Estimates, from a fitted model

compound | ML-estimated electron work function [electron-volts]
ordered Ba<sub>1.25</sub>Ca<sub>0.75</sub>Ge is 2.6
hexagonal SiSe (P-6m2) is 5.0
P<sub>3</sub>WO<sub>6</sub> is 4.6
Ta<sub>3</sub>Tm is 3.5
BIn<sub>3</sub> is 3.8
Ta<sub>5</sub>Ge<sub>4</sub> is 4.5
MgLi<sub>2</sub>Ge is 3.0
BSb<sub>0.92</sub>As<sub>0.08</sub> is 5.1
Ca<sub>2</sub>Te<sub>3</sub>CNO<sub>7</sub> is 4.7
CH<sub>5</sub>N<sub>2</sub>In<sub>0.08</sub>Sn<sub>0.92</sub>I<sub>3</sub> is 4.9
KBiC4S4N4 (P21212) is 5.0
CoGe2 is 4.8
CdNa<sub>2</sub>Se<sub>2</sub> is 4.2
Co<sub>5</sub>Ga<sub>6</sub>La is 4.3
Ti<sub>3</sub>S<sub>4</sub> is 4.5
La<sub>0.78</sub>Ca<sub>0.22</sub>B<sub>6</sub> is 2.6
Br<sub>2</sub>O is 5.3
CuNdAsO is 4.0
TbN<sub>4</sub> is 4.4
Ca<sub>0.9</sub>Ba<sub>0.1</sub>O is 3.2
Rb<sub>0.6</sub>Eu<sub>0.4</sub> is 2.0
ordered Sb<sub>2</sub>Te<sub>0.75</sub>Se<sub>2.25</sub> is 5.1
Ba<sub>2</sub>HCI<sub>3</sub>N<sub>2</sub> is 4.1
In1.72As0.247Bi0.013S3 is 5.3
Cs<sub>2</sub>ZnI<sub>4</sub> (cesium zinc iodide) is 4.2
Y<sub>2</sub>SiSe<sub>4</sub> is 4.6
As<sub>2</sub>Fe<sub>2</sub>Li is 3.0
Ca<sub>10</sub>Sr<sub>3</sub>O<sub>5</sub> is 2.8
CeB<sub>5.45</sub>C<sub>0.75</sub> is 3.2
orthorhombic In<sub>2</sub>Ca<sub>3</sub>P<sub>4</sub> (Pnnm) is 3.9
CuBaClF is 4.2
La<sub>0.11</sub>Ca<sub>0.89</sub>B<sub>6</sub> is 2.8